A fitted model's guesses for known or invented materials:

intermetallic Co5AuGa4 [P4/mmm]
functional: ML-DFT (r2SCAN)
interband ε2 (1.5 eV): 23.1

MgMn3 [Pm-3m]
functional: ML-DFT (r2SCAN)
interband ε2 (1.5 eV): 18.8

V2MnZnC [P4/mmm]
functional: ML-DFT (r2SCAN)
interband ε2 (1.5 eV): 23.8

Y4La2Sb9Se18 [R-3m]
functional: ML-r²SCAN+rVV10
interband ε2 (1.5 eV): 5.04

intermetallic CrNi4Pt7 [Fm-3m]
functional: ML-DFT (r2SCAN)
interband ε2 (1.5 eV): 31.9

Hf3Ni7Al4 [C2/m]
functional: ML-DFT (r2SCAN)
interband ε2 (1.5 eV): 26.4

Au4Bi2InAl4Sc21 [Ibam]
functional: ML-DFT (r2SCAN)
interband ε2 (1.5 eV): 25.1

strontium nickel silicide Sr2Ni3Si2 [Pmma]
functional: ML-DFT (r2SCAN)
interband ε2 (1.5 eV): 19.6